ML-r2SCAN+rVV10 gives PtTe/single-layer WSe2 an unrelaxed work of separation W_sep of 0.33 J/m².